Approximate values: calculated results with some random noise added.

Modelling the point defect F_i in GaN (remark: F_i can rearrange into a lower defect) with approximate HSE06 hybrid DFT, one finds that the metastable (0/−1) acceptor level below the conduction band is 2.11 eV.
At the approximate HSE06 hybrid DFT level, the binding energy of the complex for neutral defects (positive means attraction) for the C_Si-Sn_Si associate in low quartz (SiO2) is 1.13 eV.
Approximate r2SCAN meta-GGA predicts the unrelaxed work of separation for crystalline NbTiC2 on amorphous ZrO2 (remark: a learned potential made the glass) to be 1.53 J m⁻².
The predicted conduction band discontinuity ΔE_c (positive if higher in Al0.5625Ga0.4375N) for the InxGa1−xN (x = 0.0625)/AlxGa1−xN (x = 0.5625) interface on GaN(0001), using approximate HSE06 + spin-orbit coupling, is about 1.04 eV.
The approximate r2SCAN meta-GGA value of the upper bound to the energy barrier for migration in three dimensions for C migration by the interstitial mechanism in ZrSiO4 (I41/amd, zircon-type, charge -2) is about 1.85 eV.
With exchange and correlation described by approximate r2SCAN meta-GGA, the E_bind of the vacancy-impurity complex (attractive if > 0) for vacancy-mediated vanadium diffusion on the gold sublattice in Au is 0.08 eV.
System: TiN(100)/1L antimonene; functional: approximate r2SCAN+rVV10; unrelaxed work of separation W_sep: 0.42 J m⁻².
Question: For the Al_C-S_C associate in diamond (C), what is the binding energy of the complex for neutral defects (positive means attraction) in approximate HSE06 hybrid DFT? Answer: about 3.5 eV.
With exchange and correlation described by approximate HSE06 hybrid DFT, the binding energy of the complex for neutral defects (positive means attraction) for Ge on Si's site next to Te on Si's site in diamond cubic Si (Fd-3m) is about 0.01 eV.
The predicted segregation energy relative to the bulk for a substitutional gallium impurity at the amorphous-Ti0.50Si0.50-on-Si contact (sample 6, atomic plane 1, Si site 3, first shell of 4 Ti and 2 Si), using approximate HSE06 (VASP, unrelaxed, k points: 2), is about -1.6 eV.
In this work, the energy on the substitutional site in the interior of Ge relative to the main interface site for GaAs on Ge(110) with In incorporated on Ge sites at the interface (1.46×10¹⁴ per cm²) at the approximate r2SCAN meta-GGA level is 0.17 eV.
